ML-DFT-r2SCAN gives orthorhombic SnZnMg2F8 (Cmmm) a valence-band hole effective mass of 2.21 m0.
ML-r²SCAN+U gives monoclinic Ba2V5O24P4 (Cm) a valence-band hole effective mass of 8.1 m0.
ML-r²SCAN+rVV10 gives trigonal CaTlCsCl6 (P312) a valence-band hole effective mass of 12.2 m0.
ML-DFT-r2SCAN predicts that trigonal CaTeIrO6 (P-31c) has a valence-band hole effective mass of 4.2 m0.
ML-r²SCAN+rVV10 predicts that rhombohedral HfY3K3Se8 (R-3m) has a valence-band hole effective mass of 0.70 m0.
ML-r²SCAN+U predicts that orthorhombic GaScNiO4 (Imma) has a valence-band hole effective mass of 2.00 m0.
ML-DFT-r2SCAN gives TiAlSbO6 (P-1) a valence-band hole effective mass of 2.14 m0.
ML-r²SCAN+rVV10 predicts that roterbärite (PdCuBiSe3) has a valence-band hole effective mass of 1.08 m0.
ML-DFT-r2SCAN gives monoclinic CsC4O2N2H3S (C2/m) a valence-band hole effective mass of 5.2 m0.
ML-DFT-r2SCAN predicts that rhombohedral Ru3NpHfRa3Ba4O18 (R-3m) has a valence-band hole effective mass of 5.8 m0.
ML-r²SCAN+rVV10 gives triclinic C18H16Zn2 (P-1) a valence-band hole effective mass of 4.9 m0.
ML-r²SCAN+rVV10, averaged at 300 K predicts that monoclinic SbO5SF (P2_1/c) has a mean hole effective mass mh* of 6.8 m0.
ML-r²SCAN+U gives rhombohedral Mn3AlZn2O8 (R-3) a valence-band hole effective mass of 2.72 m0.
ML-DFT-r2SCAN gives monoclinic TiSr4O6 (P2_1) a valence-band hole effective mass of 8.1 m0.
ML-DFT-r2SCAN gives cubic SnMn2Ac2CaO10 (P23) a valence-band hole effective mass of 3.3 m0.
ML-DFT-r2SCAN predicts that monoclinic CaSiP2O8 (C2/m) has a valence-band hole effective mass of 1.96 m0.
ML-DFT-r2SCAN gives monoclinic P2H25C17NO10 (P2_1) a valence-band hole effective mass of 12.9 m0.
ML-r²SCAN+rVV10 predicts that monoclinic SnZnTiCs4O7 (P2_1/c) has a valence-band hole effective mass of 11.4 m0.
ML-r²SCAN+rVV10 gives monoclinic HgRb4As2O8 (Pm) a valence-band hole effective mass of 6.3 m0.
ML-DFT-r2SCAN predicts that hexagonal TcCdLiRb3H13 (P6_3) has a valence-band hole effective mass of 9.5 m0.
ML-r²SCAN+rVV10 predicts that trigonal SnAc4Se7 (P-3m1) has a valence-band hole effective mass of 1.10 m0.
ML-r²SCAN+rVV10 predicts that monoclinic Eu4H4I7F (C2/m) has a valence-band hole effective mass of 27.1 m0.
ML-r²SCAN+U predicts that Li2AgCoF8 (P21) has a valence-band hole effective mass of 12.9 m0.
ML-DFT-r2SCAN predicts that orthorhombic AgCa2BS4 (Fmm2) has a valence-band hole effective mass of 0.82 m0.